crystal & symmetry & functional & atomization energy per atom [eV per atom] \\
\hline
monoclinic Pr₃Ge₃Al & C2/m & ML-r²SCAN & 4.75 \\
cubic Zn₄Bi₃Ba & Im3̄m & ML-r²SCAN & 2.03 \\
tetragonal S₂O₅F₂ & P4̄2₁c & ML-r2SCAN+rVV10 & 3.87 \\
triclinic Ag₃Tl₂Lu₆KSe₁₂ & P1̄ & ML-r2SCAN+rVV10 & 4.63 \\